Estimated by a model fitted to DFT

Compound	Space group	System	Method	Remark	Result
HfSiO₄	I4₁/amd	complex of Ta incorporated on the Hf sublattice and Ag incorporated on the Hf sublattice	estimated HSE06	-	binding energy (positive if they attract) (between neutral defects) 4.63 eV
alpha-quartz SiO₂	P3₂21	complex of interstitial F and Nb incorporated on the Si sublattice	ML-predicted HSE06	shallow levels aren't counted	transition level above valence band (-1/-2) 6.96 eV
sinoite (Si₂N₂O)	-	complex of Mg incorporated on the Si sublattice and Ga incorporated on the Si sublattice	surrogate HSE06	-	binding energy (positive if they attract) (Fermi level at the valence band's top) 0.76 eV
cubic GaAs	-	complex of an As interstitial and S incorporated on the As sublattice	surrogate HSE06	shallow levels aren't counted	transition level above valence band (+1/0) 0.3 eV
CuAu-I ordered In₀.₅Ga₀.₅As	-	complex of interstitial C and Nb incorporated on the In sublattice, ordered alloy structure	ML-estimated HSE06	shallow levels aren't counted	transition level below conduction band (+2/0) 0.4 eV
ZnO	P6₃mc	diffusion of interstitial C, wurtzite, q = -2	surrogate r²SCAN	-	migration barrier 1.4 eV
monoclinic HfO₂	-	complex of Te incorporated on the O sublattice and In incorporated on the Hf sublattice	ML-estimated HSE06	-	binding energy (positive if they attract) (Fermi level at mid-gap) 0.69 eV
h-BN	P6₃/mmc	complex of Ga incorporated on the N sublattice and F incorporated on the N sublattice	ML-HSE06	shallow levels aren't counted	transition level below conduction band (+1/0) 2.82 eV